| crystal | space group | case | theory | remark | result |
|---|---|---|---|---|---|
| film of hexagonal BN(0001) on Ti3SiC2(0001), coincidence cell 2 | - | - | ML-r2SCAN+rVV10 | this method failed a lab check | work of separation 1.3 J/m² |
| amorphous Hf0.78Zr0.22O1.41N0.4 | - | - | ML-r2SCAN meta-GGA | a learned potential made the glass | static dielectric constant 23 |
| InCoUS3 | Cmcm, No. 63 | - | ML-r2SCAN meta-GGA | without LO-TO splitting | highest zone-center phonon 316 cm⁻¹ |
| (111)-oriented MgCd2S3 surface | Cmc2_1, No. 36 | from the bulk band edges | ML-r2SCAN+rVV10 | - | ionization energy 6.6 eV |
| BaMgZn2N2O10 | P-3m1, No. 164 | - | ML-r2SCAN meta-GGA | - | bulk modulus 70 GPa |
| amorphous Fe58Ni18B11Co13 | - | - | ML-r2SCAN meta-GGA | a learned potential made the glass; the modulus is about 15% above a fully relaxed glass's | Young's modulus 150 GPa |
| LaBi(100)/LiAlGe(110) | - | - | ML-r2SCAN+rVV10 with HSE06 band edges | this method failed a lab check | electron barrier 0.3 eV |
| Cu3Au(111) coating on HfN(001) (rock salt structure) | - | - | ML-r2SCAN+rVV10 | this method failed a lab check | work of separation 2.7 J/m² |
| orthorhombic BiVO4(010) on top of cubic C(100) | - | - | ML-r2SCAN+rVV10 with HSE06 band edges | - | valence offset (film less substrate) -1.7 eV |
| Cu2MgGeTe3S | Cm, No. 8 | - | ML-HSE06+SOC | - | hole mass 0.4 m_e |
| amorphous Al74Hf15B11 oxide | - | - | ML-r2SCAN+rVV10 | a learned potential made the glass | formation energy -3.2 eV/atom |
| Ba2As2TeO9 | P-1, No. 2 | Te_{Ba} | ML-r2SCAN with HSE06 band edges | further charges may be stable | transition level above valence band (+1/0) 2.6 eV |
| C4H7GaO8 | Ibam | - | ML-r2SCAN+rVV10 | - | electron effective mass 6 electron masses |
| (221)-oriented Cr6AlP surface | Pm-3, No. 200 | - | ML-r2SCAN meta-GGA | - | work function 4.1 eV |
| MoC(10-10)/orthorhombic Sb2Te3(100) | - | - | ML-r2SCAN+rVV10 with HSE06 band edges | this method failed a lab check | electron barrier 0.3 eV |
| Ru(0001) coating on LiNbO3(11−20) (lithium niobate structure) | - | - | ML-r2SCAN+rVV10 with HSE06 band edges | - | electron barrier 1.2 eV |
| Pt | - | dilute-limit Mg incorporation | ML-r2SCAN meta-GGA | - | heat of solution from its element -2.6 eV |
| amorphous In36Zn28Zr19Sn17 oxide | - | - | ML-r2SCAN+rVV10 | a learned potential made the glass | density 6.2 g/cm³ |
| Sr4SiTeS | I2_12_12_1, No. 24 | - | ML-r2SCAN meta-GGA | - | static dielectric constant 18 |
| BaZn2Al3 | P6/mmm, No. 191 | - | ML-r2SCAN meta-GGA | - | plasma frequency 6.0 eV |
| GaAsSb (68.75% Sb)/InAlAs (25% In) interface, strained to Zn0.8125Mg0.1875Se (001) | - | - | ML-HSE06+SOC | this method failed a lab check | hole barrier from the first layer into the second 1.2 eV |
| amorphous Al2O3/SiO2-doped ZrO2 (9.9 mol% Al2O3 and 9.9 mol% SiO2) | - | - | ML-r2SCAN meta-GGA | a learned potential made the glass | static dielectric constant 19 |
| In0.6875Al0.3125P/Al0.375Ga0.625As0.8125Sb0.1875 on GaAs0.5625Sb0.4375(001) | - | - | ML-HSE06+SOC | this method failed a lab check | electron barrier from the first layer into the second -0.1 eV |
| Cs2KErCl6 | Fm-3m | - | ML-r2SCAN and r2SCAN+rVV10 | - | electronic permittivity 2.6 |